Estimates for ideal, clean interfaces

ML-predicted r2SCAN+rVV10 predicts that WC-type MoP(10-11) on top of rhombohedral Y2C(0001) has a work of separation (WoS) of 3.15 J/m^2.

ML-predicted r2SCAN+rVV10 gives L12 ThRh3(100) on top of cubic KMgF3(100) (remark: this method failed a lab check: work of separation) a work of separation (WoS) of 1.09 J/m^2.